crystal; space group; theory; shear elastic modulus [GPa]
CoC2O4·4H2O; P-1; ML-r2SCAN+U; 13
La₅Hg; C2/m; ML-DFT-r2SCAN; 16
NiPd₂In₂; Ibam; ML-DFT-r2SCAN; 37
V₄TiC₄; I4/m; ML-DFT-r2SCAN; 165